Calculated results with some random noise added

compound	symmetry	case	functional	binding energy of the complex for (Al_Hf-Ti_Hf)⁻² formed from Al_Hf⁻¹ + Ti_Hf⁻¹ (energy cost of separating the pair) [eV]
HfO2	Pca21	Al on Hf's site next to Ti on Hf's site	approximate HSE06	-0.36